ML-estimated shear modulus G of Se₁₂Si₇ at 300 K: 6.3 gigapascals
RT ML-estimated shear modulus of Ti2GeAs: 79 GPa
BaCa4Lu2Cu2O10    ML-estimated modulus of rigidity    56 GPa